Learned estimates of DFT results for real and hypothetical materials (not simulated directly).

| compound | symmetry | system | theory | remark | charge-state transition level (0/−1) referenced to the VBM [eV] |
|---|---|---|---|---|---|
| tetragonal InPS4 | P-42c, No. 112 | S_In | ML-r2SCAN+rVV10 with HSE06 band edges | further charges may be stable | 1.10 |
| monoclinic RaSrHfO4 | Cc, No. 9 | Mn_Hf | ML-r2SCAN with HSE06 band edges | further charges may be stable | 2.33 |
| monoclinic Pr2(HAsS3)3·H2S | P21/c, No. 14 | Ca_Pr | ML-r2SCAN with HSE06 band edges | further charges may be stable; 4f levels left out | 0.80 |
| monoclinic SrAgCuSe2 | C2/m, No. 12 | Sr_i | ML-HSE06 | further charges may be stable | 1.43 |
| orthorhombic SiSe2 | Ibam, No. 72 | Al_Si | ML-r2SCAN+rVV10 with HSE06 band edges | further charges may be stable | 0.74 |
| orthorhombic Sn2SbC2SF17 | Fmm2, No. 42 | S_F | ML-DD-RSH-CAM | further charges may be stable | 4.23 |
| cubic ordered Mg0.25Cd0.75Te | P-43m, No. 215 | Li_Mg | ML-HSE06 | further charges may be stable | 0.11 |
| rhombohedral Al4In3Ga2Sb9 | R-3, No. 148 | V_Ga | ML-r2SCAN+rVV10 with HSE06 band edges | further charges may be stable | 0.07 |
| monoclinic C8H12Br2O4 | P21/c, No. 14 | F_O | ML-HSE06 | further charges may be stable | 3.67 |
| orthorhombic ordered Hg0.25Cd0.75Se | Pmn21, No. 31 | Ag_Hg | ML-HSE06 | further charges may be stable | 0.18 |
| Ag2GaBTe4 | I-4 | Ga vacancy | ML-r2SCAN+rVV10 with HSE06 band edges | further charges may be stable | 0.15 |
| chalcopyrite AgAlTe2 | - | Mg_Al | ML-r2SCAN with HSE06 band edges | further charges may be stable | 0.05 |
| NaSbS2 | C2/c | Ni on Sb's site | ML-r2SCAN with HSE06 band edges | further charges may be stable | 0.29 |
| hexagonal Sr3Rh(CN)3 | P63/m, No. 176 | O_N | ML-HSE06 | further charges may be stable | 1.03 |
| GeS2 | I-42d | O on S's site | ML-HSE06 | further charges may be stable | 3.15 |
| orthorhombic MgSn2O5 | Cmcm, No. 63 | Mg_Sn | ML-r2SCAN with HSE06 band edges | further charges may be stable | 1.63 |